Estimated by a model fitted to DFT

formula & symmetry & system & method & remark & result \\
\hline
baddeleyite (ZrO₂) & - & substitutional Ga impurity at the Zr site neighboring a substitutional Zn impurity at the Zr site & surrogate HSE06 & shallow levels aren't counted & transition level above valence band (+1/0) 0.53 eV \\
cubic Y₂O₃ & - & substitutional Ca impurity at the Y site neighboring a substitutional S impurity at the O site & ML-estimated HSE06 & shallow levels aren't counted & transition level above valence band (+5/+3) 0.37 eV \\
wurtzite GaN & P63mc & Mg on Ga's site next to Si on N's site & estimated HSE06 & shallow levels aren't counted & transition level above valence band (+6/+5) 0.16 eV \\
3C-SiC & - & substitutional I impurity at the C site neighboring a substitutional Te impurity at the Si site & estimated HSE06 & shallow levels aren't counted & transition level above valence band (+2/+1) 1.9 eV \\
monoclinic HfO₂ & P2₁/c, #14 & substitutional Ta impurity at the Hf site neighboring Cu in an interstitial position & ML-estimated HSE06 & shallow levels aren't counted & transition level above valence band (+1/0) 4.68 eV \\
beta-Si3N4 & P63/m & Mg on Si's site next to Zr on Si's site & ML-estimated HSE06 & shallow levels aren't counted & transition level above valence band (+1/0) 0.16 eV \\
cubic diamond (C) & - & substitutional Ge atom neighboring a substitutional Ti atom & ML-estimated HSE06 & shallow levels aren't counted & transition level above valence band (+1/0) 2.07 eV \\
α-quartz SiO2 & P3221 & Sr on Si's site next to interstitial H & ML-estimated HSE06 & shallow levels aren't counted & transition level above valence band (+1/0) 1.59 eV \\
beta-Ga2O3 & C2/m & vacancy of O next to interstitial Ga & ML-predicted HSE06 & shallow levels aren't counted & transition level above valence band (+3/+1) 3.56 eV \\
InGaZnO₄ & P2/m, #10 & Ga antisite on the Zn site neighboring a substitutional Re impurity at the Ga site, an ordered alloy & surrogate HSE06 & shallow levels aren't counted & transition level above valence band (+4/+3) 1.4 eV \\
alpha-Al₂O₃ & - & substitutional La impurity at the Al site neighboring vanadium in an interstitial position & estimated HSE06 & shallow levels aren't counted & transition level above valence band (0/-1) 7.18 eV \\
hexagonal BN & - & substitutional F impurity at the N site neighboring a substitutional Zn impurity at the B site & surrogate HSE06 & shallow levels aren't counted & transition level above valence band (+1/0) 3.75 eV \\
B4 ZnO & - & substitutional Ge impurity at the Zn site neighboring a substitutional Ta impurity at the Zn site & surrogate HSE06 & shallow levels aren't counted & transition level above valence band (+3/+2) 1.73 eV \\
wurtzite BeO & - & substitutional Ba impurity at the Be site neighboring C in an interstitial position & surrogate HSE06 & shallow levels aren't counted & transition level above valence band (-1/-2) 6.35 eV \\
α-SnO & - & substitutional Zn impurity at the Sn site neighboring H in an interstitial position & estimated HSE06 & shallow levels aren't counted & transition level above valence band (0/-1) 0.16 eV \\
2H-MoS₂ & - & H in an interstitial position neighboring Na in an interstitial position & ML-estimated HSE06 & shallow levels aren't counted & transition level above valence band (+2/0) 0.49 eV \\